1. CsBiSnCl$_6$ [P312]: ML-r²SCAN+rVV10 shifted to the HSE06 gap long-wavelength birefringence 0.0204
2. Li2Mn(SO3)2 [R-3m]: ML-r²SCAN+U highest spin moment in any atom-centred sphere 4.32 μB
3. Zr$_5$BSb$_3$ [P6$_3$/mcm]: ML-r2SCAN density of states at the Fermi level 0.341 per eV per atom
4. amorphous Y$_9$Si alloy: ML-r2SCAN (remark: a learned potential made the glass) avg. bond length 3.408 Å
5. MgBaS$_2$ [Cm], $\mathrm{Br_{S}}$ defect: ML-r²SCAN+rVV10 with HSE06 band edges (remark: further charges may be stable) E$_c$ − ε(0/-1) 0.01 eV
6. SiAs2 [Pbam], Se on As's site: ML-r²SCAN+rVV10 with HSE06 band edges (remark: further charges may be stable) E$_c$ − ε(0/-1) 0.15 eV
7. LaAu3Zn5 [P4/nmm]: ML-r2SCAN imaginary part of the interband dielectric function at 1.5 eV 25.0
8. Cu$_3$Hf$_3$Al [I$\bar{4}$]: ML-r2SCAN rms electron group velocity at E$_F$ 2.27 ×10⁵ m/s
9. HoIrSn$_3$ [I4mm]: ML-r2SCAN ρλ along the worst axis 33.0 ×10⁻¹⁶ Ω m²
10. Pm-3m PrB6(111) on P4/mmm PdHg(110): ML-r²SCAN+rVV10 Φ(PrB$_6$) − Φ(PdHg) -0.50 eV
11. RaAg$_2$AsSb [Pm]: ML-r²SCAN+rVV10 density of states at the Fermi level 0.327 per eV per atom
12. BaIn$_6$ [P4/nbm]: ML-r2SCAN real part of the dielectric function at 633 nm -6.0